| formula | symmetry | method | product of resistivity and electron mean free path along the least favourable axis [×10⁻¹⁶ Ω m²] |
|---|---|---|---|
| EuPdIn | Pnma | ML-r2SCAN meta-GGA | 28.5 |
| Mg3Au4Ga4 | Immm | ML-r2SCAN meta-GGA | 15.9 |
| Ca2Y2AuSeS2 | P-1 | ML-r2SCAN+rVV10 | 54 |
| Gd2Pd9Zn | Cmmm | ML-r2SCAN meta-GGA | 22.5 |
| Hf3Ti2Zn4 | C2/m | ML-r2SCAN meta-GGA | 37.8 |
| Fe3Ti4 | I4/mmm | ML-r2SCAN meta-GGA | 26.4 |
| In4BiP2 | C2/m | ML-r2SCAN+rVV10 | 55 |
| Sr2MgPd2Au | P63mc | ML-r2SCAN meta-GGA | 26.7 |
| ScAsSe | I4/mmm | ML-r2SCAN+rVV10 | 373 |
| HfZrSc2Ti2Pt6 | I4mm | ML-r2SCAN meta-GGA | 19.8 |
| Ti4C2AsS | P-6m2 | ML-r2SCAN meta-GGA | 24.2 |
| Nb2Al3 | I4/mmm | ML-r2SCAN meta-GGA | 24.4 |
| CuPd4 | I4/m | ML-r2SCAN meta-GGA | 10.7 |
| SrZnInGaCo | P-6m2 | ML-r2SCAN meta-GGA | 35.8 |
| EuGe2Ru2Rh | I4/mmm | ML-r2SCAN meta-GGA | 21.6 |
| La6PdGe2 | P-62m | ML-r2SCAN meta-GGA | 38.9 |
| La2CrAg3Ga4 | P-4m2 | ML-r2SCAN meta-GGA | 41.3 |
| ZnPd3As | P4mm | ML-r2SCAN meta-GGA | 14.5 |
| Rh6InP | R-3m | ML-r2SCAN meta-GGA | 11.6 |
| Ti2NiB2 | P4/mbm | ML-r2SCAN meta-GGA | 19.8 |
| ScZn2In2Pd2Pt2 | Pmm2 | ML-r2SCAN meta-GGA | 21.0 |
| BaSr2Zn4Co | P4mm | ML-r2SCAN meta-GGA | 59 |
| Sc9Cu15Si6Pt3Au4 | P-62m | ML-r2SCAN meta-GGA | 39.2 |
| Mg4ZnSn | C2/c | ML-r2SCAN meta-GGA | 21.0 |
| NbNi2Pd | Pmmm | ML-r2SCAN meta-GGA | 18.3 |
| Y2Ni3Zn | Fmmm | ML-r2SCAN meta-GGA | 17.5 |
| NMnRh6 | P4/mmm | ML-r2SCAN meta-GGA | 10.8 |
| CaScNi4Se6 | P2/m | ML-r2SCAN meta-GGA | 116 |
| LaMn2C3 | Cmcm | ML-r2SCAN meta-GGA | 91 |
| Au2Mg4CoRu | Amm2 | ML-r2SCAN meta-GGA | 32.8 |
| Ba4AgAuBr2 | P2/m | ML-r2SCAN+rVV10 | 68 |
| LaCe3Cr4W4 | C2/m | ML-r2SCAN meta-GGA | 51 |